Machine-learning estimates for known or invented materials (not simulated directly)

Calculations on NiP/InGaAs₂(001) with ML-DFT-r2SCAN yield an interfacial energy of 1.13 J m-2.
Calculations on NbGe₂/β-Ga₂O₃(001) with ML-DFT-r2SCAN yield an interfacial energy of 1.46 J m-2.
Calculations on ZrRu on ZnO(000-1) with ML-DFT-r2SCAN yield an interfacial energy of -1.82 J m-2.
With ML-DFT-r2SCAN, we obtain for NbSi₂/Ga₂AsP(001) an interfacial energy of 1.44 J m-2.
With ML-DFT-r2SCAN, we obtain for PdBi₂/AlN(000-1) an interfacial energy of 2.16 J m-2.
Calculations on ScRh₃/InAlAs₂(001) with ML-DFT-r2SCAN yield an interfacial energy of 0.00 J m-2.
Calculations on Mo₂N/α-Ga₂O₃(11-20) with ML-DFT-r2SCAN yield an interfacial energy of 0.21 J m-2.
Calculations on Ti₂N/Si(111) with ML-DFT-r2SCAN yield an interfacial energy of 1.08 J m-2.
Calculations on LaRu₂/AlN(000-1) with ML-DFT-r2SCAN yield an interfacial energy of 1.28 J m-2.
Calculations on HfB₂/InAs(001) with ML-DFT-r2SCAN yield an interfacial energy of 1.81 J m-2.
Calculations on ScPd2Ga on Si(110) with ML-DFT-r2SCAN yield an interfacial energy of 0.42 J m-2.
Calculations on PdCu on 6H-SiC(000-1) with ML-DFT-r2SCAN yield an interfacial energy of 0.87 J m-2.